ML-r2SCAN predicts that Nb4TiSn5 (space group P4/mmm) has an estimated band gap of 0.00 eV.
ML-r2SCAN predicts that Ca2Ni3CuAs4 (calcium nickel copper arsenide) (space group P-4m2) has an estimated band gap of 0.00 eV.
ML-r2SCAN predicts that Sc3SnAs2 (scandium tin arsenide) (space group P-3m1) has an incompressibility of 80 GPa.
ML-r2SCAN predicts that a-Y0.63Zr0.19Al0.18O1.595 (remark: a learned potential made the glass) has a zero-frequency dielectric constant of 18.0.